# Estimates from a network trained on simulations for materials that may not exist (not first-principles results)

CaSrZnP2 in Cmc21 by ML-r²SCAN and r²SCAN+rVV10 => lattice contribution to the permittivity ε_latt 7.6
La4As5Si4O22 in P-1 by ML-r²SCAN+U and HSE06 => lattice contribution to the permittivity ε_latt 7.9
Sr3LaSiAgSe3S4 in P-1 by ML-DFT (r2SCAN) => lattice contribution to the permittivity ε_latt 9.1
Ag2TiS3 in Cmc21 by ML-DFT (r2SCAN) => lattice contribution to the permittivity ε_latt 5.2
Ni6MnO8 in Fm-3m by ML-r²SCAN+U and HSE06 => lattice contribution to the permittivity ε_latt 5.5
CaBi2HfO6 in R3 by ML-DFT (r2SCAN) => lattice contribution to the permittivity ε_latt 26.9
CaAlTaO5 in C2/c by ML-DFT (r2SCAN) => lattice contribution to the permittivity ε_latt 23.1
C13H9IN2O2 in P63/mmc by ML-DFT (r2SCAN) => lattice contribution to the permittivity ε_latt 0.72
Y2(SeO4)3 in R-3c by ML-DFT (r2SCAN) => lattice contribution to the permittivity ε_latt 3.42
ordered ZnTe0.25Se0.5S0.25 in I-42m by ML-r²SCAN and r²SCAN+rVV10 => lattice contribution to the permittivity ε_latt 2.93
ZnScAlO4 in Imma by ML-DFT (r2SCAN) => lattice contribution to the permittivity ε_latt 9.3
GaCl3 in P1 by ML-r²SCAN and r²SCAN+rVV10 => lattice contribution to the permittivity ε_latt 1.97